A fitted model's guesses for real and hypothetical materials (not calculations).

Crystal	Symmetry	Case	Method	Remark	Result
TiV$_{7}$(110) surface	Im$\bar{3}$m	-	ML-RPBE	-	H adsorption energy (RPBE) -0.9 eV
RuGa15Bi8As8	C2	(100) surface	ML-r2SCAN+rVV10	-	γ$_{surf}$ 0.7 J/m^2
amorphous silicon hafnium oxynitride (Si$_{0.72}$Hf$_{0.28}$O$_{1.405}$N$_{0.396}$)	-	-	ML-r2SCAN with HSE06's shift	a learned potential made the glass; this method failed a lab check	predicted optical band gap E$_{g}$ from the Tauc plot 4.8 eV
ZrSnSiO$_{6}$	Cm	-	ML-r2SCAN+rVV10	-	m$_{h}$ 2.4 m_0
Nb2V3Al	P63/mmc	-	ML-DFT (r2SCAN)	-	G 55 GPa
Ge in Cu at 500 K	-	-	ML-DFT (r2SCAN)	-	ΔG$_{seg}$ at grain boundaries -0.4 eV
B	Im$\bar{3}$m	Ag in dilute solid solution	ML-DFT (r2SCAN)	-	solution energy E$_{sol}$ (elemental solute reference) 3.7 eV
C$_{5}$H$_{5}$CuN$_{4}$(010) surface	Pca2$_{1}$	-	ML-DFT (r2SCAN)	-	ionisation energy 4.4 eV
AlAs$_{0.4375}$P$_{0.0625}$Sb$_{0.5}$/Zn$_{0.5625}$Mg$_{0.4375}$S$_{0.4375}$Te$_{0.5625}$ heterojunction (substrate: InP(110))	-	-	ML-HSE06 + SOC	this method failed a lab check	E$_{c}$(Zn$_{0.5625}$Mg$_{0.4375}$S$_{0.4375}$Te$_{0.5625}$) - E$_{c}$(AlAs$_{0.4375}$P$_{0.0625}$Sb$_{0.5}$) 0.0 eV
TlRbSn2I4Br2	C2	-	ML-r2SCAN+rVV10	-	ΔE$_{f}$ -0.9 eV/atom
Ca$_{3}$Y$_{2}$Bi$_{3}$(11$\bar{2}$2) surface	P6$_{3}$/mcm	-	ML-r2SCAN+rVV10	-	γ$_{surf}$ 0.8 J/m^2
W$_{7}$MoO$_{16}$	R$\bar{3}$m	Mn$_{\mathrm{Mo}}$ center	ML-r2SCAN+rVV10 with HSE06 band edges	further charges may be stable	transition level ε(0/1−) measured from the VBM 0.9 eV
ZrSi$_{2}$(110) surface	Fd$\bar{3}$m	-	ML-DFT (r2SCAN)	-	vacuum work function 4.1 eV
La$_{2}$MgCoO$_{6}$	R$\bar{3}$	-	ML-hybrid DFT (HSE06)	-	predicted electronic band gap 2.8 eV
Ta$_{4}$O$_{5}$	I4$_{1}$/amd	-	ML-hybrid DFT (HSE06)	-	predicted electronic band gap 0.0 eV
CuZn (110)–ZnF$_{2}$ (110) (rutile type) interface	-	-	ML-r2SCAN+rVV10 with HSE06 band edges	-	E$_{c}$ − E$_{F}$ at the interface 1.3 eV